# Surrogate-model predictions for known or invented materials (not simulated directly)

## Mg3FeIr2Al3 (space group P-62m, #189)
ML-DFT-r2SCAN results
imaginary part of the interband dielectric function at 0.75 eV: 53

## CuAlSnSe4 (space group I-4, #82)
ML-r²SCAN shifted to the HSE06 gap results
direct optical absorption onset E_onset at 1 μm⁻¹: 1.66 eV

## In2TeF4(10-11) (space group R-3m, #166)
ML-DFT-r2SCAN results
estimated E_g(surface): 0.82 eV

## Sr2Pt4InSn3 (space group P-4m2, #115)
ML-DFT-r2SCAN results
σ_abs/V for a small spherical nanoparticle in water at λ = 700–1350 nm: 5.45 μm²/μm³

## PrMn2GaP2S8 (space group P-1, #2)
ML-DFT-r2SCAN results
spacing between the uppermost valence band and the next one of like spin: 0.049 eV

## Ho2NiAl8 (space group P4/mmm, #123)
ML-DFT-r2SCAN results
lowest unscreened intraband plasma energy over electric-field directions: 3.10 eV

## C10H16Cu3N10Co (space group P-1, #2)
ML-r²SCAN+rVV10 results
sound velocity v_T (shear mode): 2.12 km/s

## Mo(PO4)F (space group C2/m)
ML-r²SCAN+U results
mass density: 3.80 g/cm³

## AgGaHfSe4 (space group I-4, #82)
ML-r²SCAN+rVV10 and r²SCAN results
effective g_33 along the optimum direction: 49 mV m/N

## V2Fe2C (space group P4/nmm, #129)
ML-DFT-r2SCAN results
tensile modulus: 285 GPa

## Ba3LaBiS6 (space group R-3c, #167)
ML-r²SCAN+rVV10 and r²SCAN results
electron polaron stabilization energy: 87 meV

## LiPaCo6 (space group Fm-3m, #225)
ML-DFT-r2SCAN results
net spin moment: 0.981 μB/atom

## Sr2Al3In9Cu7 (space group P-6, #174)
ML-DFT-r2SCAN results
reflectance at the dip: 67.2 %

## V4Ru5Ir (space group P4/mmm)
ML-DFT-r2SCAN results
α_s (opaque sample): 32.8 %

## Sc2GaCrS6 (space group R3, #146)
ML-DFT-r2SCAN results
spontaneous magnetization: 0.161 T

## MgIn6Ga2 (space group Immm, #71)
ML-DFT-r2SCAN results
ε_2 at 633 nm: 19.9

## MgPtUO6 (space group P42nm, #102)
ML-DFT-r2SCAN results
phonon free energy at 200 K: 58.8 meV/atom

## PdPt2Ag4 (space group Immm, #71)
ML-DFT-r2SCAN results
rms electron group velocity at E_F: 7.27 ×10⁵ m/s

## WRu3Se8 (space group P-6m2, #187)
ML-r²SCAN + spin-orbit coupling results
VB spin splitting: 14.30 meV

## RbCr3S5 (space group C2/m, #12)
ML-DFT-r2SCAN results
separation between the lowest conduction band and the next one of the same spin: 0.04 eV

## Ca5Pt2Sn (space group I4/mcm, #140)
ML-DFT-r2SCAN results
spectral extent of optical hyperbolicity: 0.000 eV

## Ge5Ni6Rh (space group Cmmm, #65)
ML-DFT-r2SCAN results
spin polarization at the Fermi level: 2 %

## LuPtGa (space group Pnma, #62)
ML-DFT-r2SCAN results
product of resistivity and mean free path: 15.4 ×10⁻¹⁶ Ω m²

## Y(0001) on SrF2(110) (fluorite structure)
ML-r²SCAN+rVV10 results
interfacial distance: 2.44 Å

## Ba2Bi2O5 (space group P-3, #147)
ML-DFT-r2SCAN results
estimated direct band gap deformation potential ∂E_g,dir/∂ln V: 0.94 eV

## Sr2In3GaSn3Bi (space group P-4m2, #115)
ML-DFT-r2SCAN results
density of states at the Fermi level with spin-orbit coupling: 0.306 per eV per atom

## Ba2AgZn (space group P4/mmm, #123)
ML-DFT-r2SCAN results
imaginary part of the interband dielectric function at 1.5 eV: 7.7

## amorphous Ba60Cu31Al9
ML-DFT-r2SCAN results
remark: a learned potential made the glass
mean coordination number: 10.1

## Cu2GeS3 (space group Cmc21)
ML-DFT-r2SCAN results
energy offset between the first and second valence bands: 0.013 eV

## Y3Sc4Rh4 (space group Immm, #71)
ML-DFT-r2SCAN results
imaginary part of the interband dielectric function at 3 eV: 15.0

## Ta4ZrN5 (space group I4/m, #87)
ML-DFT-r2SCAN results
mass density: 13.5 g/cm³

## Na4FeGe2S7 (space group C2)
ML-r²SCAN and PBEsol+U results
effective g_33 along the optimum direction: 127 mV m/N